Estimates for ideal, clean interfaces

[ML-estimated r2SCAN+rVV10] cubic ThN (100) on L12 ThRh₃ (100): work of separation = 3.86 J/m²
[ML-estimated r2SCAN+rVV10] Fddd TiSi2(111) on P4/mbm Hf3Ge2(110): work of separation = 3.51 J/m²
[ML-estimated r2SCAN+rVV10] mullite-type Bi₂Al₄O₉ (100) on antifluorite K₂Te (110): work of separation = 0.82 J/m²
[ML-estimated r2SCAN+rVV10] I4/mcm Ta2Ni(110) on P63/mmc AuSn(10-10): work of separation = 3.54 J/m²
[ML-estimated r2SCAN+rVV10] cubic PbTe (111) on cubic BaSnO₃ (110): work of separation = 0.49 J/m²
[ML-estimated r2SCAN+rVV10] Pm-3m HfRu(110) on Pmmn Ag3Sn(001): work of separation = 2.73 J/m²
[ML-estimated r2SCAN+rVV10] Pbcn Mo2C(101) on P-31m InSiTe3(0001) (remark: this method failed a lab check: work of separation): work of separation = 1.87 J/m²
[ML-estimated r2SCAN+rVV10] CrB-type NiB (010) on cubic Si (111) (remark: this method failed a lab check: work of separation): work of separation = 2.52 J/m²
[ML-estimated r2SCAN+rVV10] Pm-3m Ba3SnO(110) on P63/mmc Ti2InN(0001): work of separation = 1.13 J/m²
[ML-estimated r2SCAN+rVV10] trirutile Bi₂MgO₆ (110) on cubic SiC₂N₄ (110): work of separation = 0.68 J/m²
[ML-estimated r2SCAN+rVV10] rhombohedral Pt₂Te₃ (0001) on cubic Tl₂PtCl₆ (111) (remark: this method failed a lab check: work of separation): work of separation = 0.35 J/m²
[ML-estimated r2SCAN+rVV10] tetragonal Hf₃Ge₂ (110) on cubic LiZn (110): work of separation = 2.63 J/m²
[ML-estimated r2SCAN+rVV10] hexagonal Hf (0001) on perovskite YScO₃ (100) (remark: this method failed a lab check: work of separation): work of separation = 2.4 J/m²
[ML-estimated r2SCAN+rVV10] hexagonal NbSe₂ (0001) on cubic Cs₂PtCl₆ (111) (remark: this method failed a lab check: work of separation): work of separation = 0.25 J/m²
[ML-estimated r2SCAN+rVV10] L10 MnPt (101) on hexagonal WN (10-10): work of separation = 2.3 J/m²
[ML-estimated r2SCAN+rVV10] P21/c TaON(100) on Pnma Sr2Ge(100): work of separation = 1.46 J/m²
[ML-estimated r2SCAN+rVV10] bcc Nb (110) on tetragonal TaO₂ (100): work of separation = 2.46 J/m²
[ML-estimated r2SCAN+rVV10] P6/mmm ZrB2(0001) on Pn-3m SiC2N4(111) (remark: this method failed a lab check: work of separation): work of separation = 2.48 J/m²
[ML-estimated r2SCAN+rVV10] rock-salt NaH (100) on monoclinic TiS₃ (001): work of separation = 0.36 J/m²
[ML-estimated r2SCAN+rVV10] Ta (110) bonded to GeO₂ (110) (rutile structure) (remark: this method failed a lab check: a work of adhesion's change between two substrates): work of separation = 2.54 J/m²
[ML-estimated r2SCAN+rVV10] trigonal CuScS₂ (11-20) on hexagonal MoSe₂ (0001): work of separation = 0.41 J/m²
[ML-estimated r2SCAN+rVV10] I4/m Ti5Te4(110) on I4/mmm SrGa4(103): work of separation = 0.92 J/m²
[ML-estimated r2SCAN+rVV10] Pnma MoGe2(101) on Fm-3m Pt(111): work of separation = 3.89 J/m²
[ML-estimated r2SCAN+rVV10] cubic LaH₂ (110) on rock-salt HgPo (100): work of separation = 1.98 J/m²